Estimates only: a machine-learned model predicted what each named method would give, and no value below is a calculation or measurement. Some random noise has been added.

We consider an extra Pd atom between lattice sites at the Ge(001) face beneath a layer of a-PrYO₃ (remark: an idealized interface; a learned potential made the glass), for which the ML-r2SCAN meta-GGA interface segregation energy (lowest-energy interface site minus semiconductor bulk site) is -0.81 eV.
The short answer is that the ML-r2SCAN meta-GGA interfacial dopant segregation energy for an extra Ta atom between lattice sites at the Nb₃Ge/Si(111) interface (remark: an idealized interface) is -3.2 eV.
ML-r2SCAN meta-GGA segregation energy (negative when the best interface site is more stable than a site inside the semiconductor) for the Zn_i defect at the interface of Si(001) with an overlayer of Ta (remark: an idealized interface): -2.16 eV.
In this work, the interfacial segregation energy for one Fe atom in an interstitial position at the Si(001) face beneath a layer of Sb (remark: an idealized interface) at the ML-r2SCAN meta-GGA level is -0.2 eV.
The entry for the In_Ge substitutional defect at an interface site in the VSi₂/Ge(110) stack (remark: an idealized interface) records the ML-r2SCAN meta-GGA best-site segregation energy as about -0.8 eV.
In this work, the dopant segregation energy for Se at a site normally held by Si at the Gd/Si(001) interface (remark: an idealized interface) at the ML-r2SCAN meta-GGA level is -4.37 eV.
With ML-r2SCAN meta-GGA, the bulk-to-interface transfer energy (dopant energy at the best interface site minus that in the semiconductor) for an extra O atom between lattice sites at the junction of Sn and Si(110) (remark: an idealized interface) is -0.38 eV.
Within ML-r2SCAN meta-GGA, the solute segregation energy (energy with the dopant at its preferred interface site less that with it in the semiconductor) for an interface between Sr₅Ge₃ (relaxed from COD 8101451) and SiGe(001) containing a single Bi atom replacing Si (remark: an idealized interface) comes to about -0.9 eV.
The ML-r2SCAN meta-GGA prediction for the interfacial segregation energy (energy at the preferred interface site, taking the semiconductor interior as zero) of an interstitial Hf atom at the V₃Pt/Ge(111) interface (remark: an idealized interface) is about -2.32 eV.
The ML-r2SCAN meta-GGA bulk-to-interface segregation energy for Pd at an interstitial site at the Tl/Ge(001) interface (remark: an idealized interface) is about -1.54 eV.
The ML-r2SCAN meta-GGA prediction for the interfacial segregation energy of an extra Cl atom between lattice sites at the interface between IrGa and Si(110) (remark: an idealized interface) is -3.76 eV.
We report the ML-r2SCAN meta-GGA energy of segregation (dopant at the optimal interface site minus dopant in the semiconductor) for one Mn atom in an interstitial position placed at the Zr₂Si (relaxed from COD 2310931)-on-SiGe(001) interface (remark: an idealized interface) as -1.7 eV.
As for a single S interstitial at the interface of Si(001) with an overlayer of a-Zr₀.₆Tm₀.₄O₁.₅₄N₀.₁₇ (remark: an idealized interface; a learned potential made the glass), the dopant segregation energy (positive if the dopant prefers the semiconductor interior to every interface site) with ML-r2SCAN meta-GGA comes out at about -1.6 eV.
Evaluating the interfacial segregation energy for the Ga (α-gallium)/Si(001) heterointerface hosting a single Na interstitial (remark: an idealized interface) with ML-r2SCAN meta-GGA gives about -2.4 eV.
ML-r2SCAN meta-GGA predicts the interfacial segregation energy for the Li_i defect placed at the ZrNi₂Si₂ (relaxed from COD 1530965)-on-Si(001) interface (remark: an idealized interface) to be about -0.3 eV.
Note that the ML-r2SCAN meta-GGA energy of segregation (dopant at the optimal interface site minus dopant in the semiconductor) for the Pt_i defect in the interfacial region of TaRh₃ (relaxed from COD 1537859)/Si(110) (remark: an idealized interface) is -1.3 eV.
